ML-r2SCAN+rVV10 predicts that a cubic NaBr(110)/trigonal InSiTe3(0001) stack (remark: this method failed a lab check) has a work of separation (WoS) of 0.21 J/m².